compound & functional & valence band offset of BaF$_{2}$ with respect to Ba$_{3}$Nb$_{2}$O$_{8}$ [eV] \\
\hline
film of BaF$_{2}$(111) on Ba$_{3}$Nb$_{2}$O$_{8}$(01-12) & ML-r2SCAN+rVV10 with HSE06 band edges & -2.08 \\